Task: estimate the ML-r2SCAN+rVV10 result for Ta10VSn3Se22 in P-6m2.
Answer: elastic stiffness constant C44 20 GPa

Task: estimate the ML-r2SCAN+U result for CoCrO3 in R-3.
Answer: elastic stiffness constant C44 154 GPa